Rough figures, taken from calculations and perturbed at random

| Formula | Space group | Case | Functional | Remark | Result |
|---|---|---|---|---|---|
| h-BN | - | O_N–C_N pair | approximate DFT-HSE06 | - | (+1/0) CTL above the VBM 1.08 eV |
| 2H-AlN | - | Va_Al–Ca_Al pair | approximate DFT-HSE06 | Ca_Al–v_Al can rearrange into a lower defect | (-2/-3) CTL above the VBM 2.51 eV |
| Si-I | - | O_i–C_i pair | approximate DFT-HSE06 | - | pairing energy for neutral pair from neutral constituents (positive means attraction) 2.06 eV |
| corundum (Al2O3) | - | Si_Al–Ca_Al pair | approximate DFT-HSE06 | - | (+2/+1) CTL above the VBM 0.47 eV |
| alpha-quartz SiO2 | P3221 | Al on Si's site next to B on Si's site | approximate DFT-HSE06 | - | pairing energy for Al_Si′ + B_Si× → (Al_Si-B_Si)′ (positive means attraction) 0.07 eV |
| 4H-SiC | P63mc, #186 | P_Si–Mg_Si pair | approximate DFT-HSE06 | - | pairing energy for Fermi energy at mid-gap (positive means attraction) 0.9 eV |
| ferroelectric orthorhombic HfO2 | - | H_i–Va_O pair | approximate DFT-HSE06 | the atom fills the vacancy | (+3/+1) CTL above the VBM 2.3 eV |
| HfZrO4 | Pc | Ga on Hf's site next to Ti on Hf's site, an ordered alloy | approximate DFT-HSE06 | some electrons of Ga_Hf–Ti_Hf(-4) may be the host's own; the host may rearrange around Ga_Hf–Ti_Hf(-4) | (-3/-4) CTL above the VBM 5.76 eV |
| zinc blende InP | F-43m, #216 | O_P–Be_In pair | approximate DFT-HSE06 | - | pairing energy for Be_In′ + O_P• + 2 h⁺ → (Be_In-O_P)•• (positive means attraction) 1.25 eV |
| hexagonal GaN | - | Sn_Ga–F_N pair | approximate DFT-HSE06 | - | pairing energy for neutral pair from neutral constituents (positive means attraction) 1.89 eV |
| monoclinic ZrO2 | P21/c | Cl on O's site next to La on Zr's site | approximate DFT-HSE06 | - | (+2/0) CTL above the VBM 0.79 eV |
| InGaZnO4 | P2/m, #10 | H_i–Hf_In pair, alloy with ordered site occupancy | approximate DFT-HSE06 | - | pairing energy for Fermi energy at mid-gap (positive means attraction) 0.15 eV |
| zinc-blende CdTe | F-43m | Ga on Cd's site next to interstitial H | approximate DFT-HSE06 | - | pairing energy for Ga_Cd• + H_i• → (Ga_Cd-H_i)•• (positive means attraction) -0.24 eV |
| zinc blende ZnTe | F-43m, #216 | Ag interstitial migration, q=+1 | approximate DFT-r2SCAN | - | three-dimensional migration energy 0.49 eV |
| anatase TiO2 | I41/amd, #141 | Br interstitial migration, q=+1 | approximate DFT-r2SCAN | - | three-dimensional migration energy 1.51 eV |